The following values are all machine-learning estimates of the named functional's results, rather than calculations or measurements. Some random noise has been added.

When a single Mo vacancy in single-layer MoTe2 after capturing an extra tungsten atom on the monolayer (remark: all defects neutral) is treated with ML-DFT-HSE06, the pair binding energy is 4.15 eV.
Note that the ML-DFT-HSE06 complex binding energy (neutral pair from neutral constituents, > 0 is attractive) for Te on O's site next to interstitial C in ceria (CeO2) (Fm-3m) is 0.76 eV.
According to ML-DFT-HSE06, the binding energy Eb for neutral defects (> 0 is attractive) for a Zr–vacancy defect pair (Zrᵢ–Vac_Sr) in tetragonal TiSrO₃ equals 8.0 eV.
Applied to the boron-lithium pair (B_i–Li_i) in magnesia, ML-DFT-HSE06 gives the pair binding energy (positive means attraction) for neutral defects as about 2.1 eV.
Note on the Mo(Hf)-Pdᵢ complex in o-hafnium oxide (Pca2₁, no. 29): binding energy (energy cost of separating the pair) for neutral pair from neutral constituents with ML-DFT-HSE06 is about 4.96 eV.
Note that the ML-DFT-HSE06 binding energy of the complex (neutral pair from neutral constituents, energy cost of separating the pair) for a Bi-for-S substitution complexed with a Si-for-S substitution in 2H-moly disulfide (P6$_3$/mmc) is about 0.2 eV.
The table lists the ML-DFT-HSE06 binding energy Eb (positive means attraction) for neutral defects for a vanadium substitutional on Al next to a Pt substitutional on Al in corundum (Al2O3) as about 0.7 eV.
Going by ML-DFT-HSE06, the defect-defect binding energy for aluminum on the Mo sublattice and the F_Se substitutional defect in adjacent positions in the single-layer MoSe2 lattice (remark: all defects neutral) should be about 1.9 eV.
In this work, the complex binding energy (positive means attraction) for neutral pair from neutral constituents for Ni on In's site next to interstitial Ta in zinc-blende InP (F-43m) at the ML-DFT-HSE06 level is 2.1 eV.
Within ML-DFT-HSE06, the pair binding energy (isolated defects minus complex) for neutral pair from neutral constituents for the (Ti_i + Vac_O) complex in cubic scandia (Ia-3, cubic) comes to 0.8 eV.
For the complex binding energy (neutral defects, isolated defects minus complex) for the Sb_{O}-Ni_{i} complex in C-type scandium sesquioxide, the ML-DFT-HSE06 value is 3.56 eV.
In the case of N on C's site next to Sc on Si's site in 3C-SiC (F-43m), the binding energy (positive if they attract) (between neutral defects) from ML-DFT-HSE06 is 2.6 eV.
Q: What is the ML-DFT-HSE06 pairing energy (positive means attraction) for neutral defects for the Zrᵢ-Mnᵢ associate in zircon-type ZrSiO₄? A: 0.3 eV.
Here the binding energy E_b (neutral defects, > 0 is attractive) for a defect pair of a Ba-on-Ge substitution and a F-on-O substitution in tetragonal germanium dioxide is given by ML-DFT-HSE06 as about 4.2 eV.
The predicted binding energy (positive if they attract) (between neutral defects) for a Cl–S defect pair (Clᵢ–Sᵢ) in c-BN, using ML-DFT-HSE06, is 3.04 eV.
Evaluating the pairing energy (neutral pair from neutral constituents, energy cost of separating the pair) for the vacancy-Ni pair (VHf–NiHf) in zircon-type HfSiO4 with ML-DFT-HSE06 gives 1.0 eV.
Turning to a Sb_Si-V_C pair in 4H-SiC (P6₃mc), the ML-DFT-HSE06 binding energy Eb (neutral pair from neutral constituents, energy cost of separating the pair) amounts to 2.77 eV.
